ML estimates for possibly hypothetical materials.

| Compound | Symmetry | System | Theory | Remark | Result |
|---|---|---|---|---|---|
| Bi₂Ta₄Sc₂Na | I4/mmm | (001) surface | ML-r²SCAN | - | work function 2.14 eV |
| amorphous Al38Si31Lu27Se4 oxide | - | - | ML-r²SCAN+rVV10 | a learned potential made the glass | density 4.70 g/cm3 |
| P₂O₅ | C2/c | (001) surface, from the bulk band edges | ML-HSE | - | ionization energy 10.83 eV |
| Ti3ReO | Cmcm | - | ML-HSE | - | estimated energy gap 0.00 eV |
| Ag2Nb4O11 | Cc | O migration by the vacancy mechanism, charge: 1, path: the easiest | ML-r²SCAN on a learned potential's paths | - | migration barrier Em 0.72 eV |
| Zn₄Pr₂PS₅ | P3m1 | - | ML-HSE | 4f levels left out | estimated energy gap 0.00 eV |
| La₆Sb₅ | C2/m | (131) surface | ML-RPBE | - | RPBE-calculated carbon adsorption energy ΔE_C* 2.64 eV |
| ZnCuAgSiTe₄ | Pc | interstitial nickel | an ML model of the study of a defect (r²SCAN, against HSE06's band edges) | further charges may be stable | defect formation energy for a midgap Fermi level, minimized over the allowed atomic chemical potentials 1.58 eV |